According to ML-DFT-r2SCAN, amorphous ZrO2 with an Ir3Rh metal gate (remark: a learned potential made the glass) has an unrelaxed interfacial separation energy per unit area of 1.84 J m-2.
At the ML-DFT-r2SCAN level, amorphous HfO2 with a crystalline NbAlN2 metal gate, with 7 O/nm² at the interface (remark: a learned potential made the glass) shows an unrelaxed interfacial separation energy per unit area of 4.90 J m-2.
At the ML-DFT-r2SCAN level, amorphous HfO2 with a Si3Au metal gate (remark: a learned potential made the glass) shows an unrelaxed interfacial separation energy per unit area of 2.08 J m-2.
At the ML-DFT-r2SCAN level, Ti3Rh on amorphous ZrO2 (remark: a learned potential made the glass) shows an unrelaxed interfacial separation energy per unit area of 4.18 J m-2.
At the ML-DFT-r2SCAN level, NiNb on amorphous HfSiO4 (remark: a learned potential made the glass) shows an unrelaxed interfacial separation energy per unit area of 1.64 J m-2.
At the ML-DFT-r2SCAN level, amorphous Al2O3 with a largely disordered ReAl metal gate, with 7 O/nm² at the interface (remark: a learned potential made the glass) shows an unrelaxed interfacial separation energy per unit area of 2.84 J m-2.
According to ML-DFT-r2SCAN, amorphous ZrO2 with a Fe3Ru metal gate, with 7 O/nm² at the interface (remark: a learned potential made the glass) has an unrelaxed interfacial separation energy per unit area of 2.44 J m-2.
According to ML-DFT-r2SCAN, amorphous HfO2 with a Tc3Pt metal gate (remark: a learned potential made the glass) has an unrelaxed interfacial separation energy per unit area of 2.38 J m-2.